Task: estimate the ML-r²SCAN result for the (11-20) surface of GaAl2GeSnAs3 (R3m).
Answer: ionization energy 5.0 eV

Q: What does ML-r²SCAN give for a (1 0 0)-oriented surface of triclinic ZnGeSiO5 (P-1)?
A: The ionization energy is 7.7 eV.

Task: estimate the ML-r²SCAN result for the (010) surface of Ca2GaNbO6 (P21/c).
Answer: ionization energy 6.6 eV

Task: estimate the ML-r²SCAN+rVV10 result for a (1 0 1)-oriented surface of tetragonal Dy2O2Po (I4/mmm) (remark: 4f levels left out).
Answer: ionization energy 3.7 eV

Task: estimate the ML-r²SCAN result for the (102) surface of Rb3NaLi2Fe2F12 (P4/nmm).
Answer: ionization energy 5.8 eV

Q: What does ML-r²SCAN give for a (01-15)-oriented surface of rhombohedral CdSnS3 (R-3)?
A: The ionization energy is 6.4 eV.

Task: estimate the ML-r²SCAN result for the (10-2) surface of CaBPO5 (P21/c).
Answer: ionization energy 6.9 eV

Task: estimate the ML-r²SCAN result for a (1 1 0)-oriented surface of triclinic Ca4GeTi3Si4O20 (P-1).
Answer: ionization energy 6.9 eV

Q: What does ML-r²SCAN+rVV10 give for a (1 0 0)-oriented surface of orthorhombic BaHfTeSe2 (Pnma)?
A: The ionization energy is 5.4 eV.

Task: estimate the ML-r²SCAN result for a (0 1 1)-oriented surface of monoclinic LiSm2RuO6 (P21/c) (remark: 4f levels left out).
Answer: ionization energy 4.5 eV

Q: What does ML-r²SCAN+rVV10 give for a (0 1 1)-oriented surface of triclinic KBeV4ZnO12 (P1)?
A: The ionization energy is 5.6 eV.

Task: estimate the ML-r²SCAN result for a (10-10)-oriented surface of trigonal Nd14O20Se (P-3) (remark: 4f levels left out).
Answer: ionization energy 4.4 eV